# Learned estimates of DFT results (not simulated directly)

trigonal LaCaTlCl₆ [P-31c, trigonal] was studied in ML-r2SCAN shifted to the HSE06 gap + SOC, where its refractive index at 589 nm (along c) equals 1.72.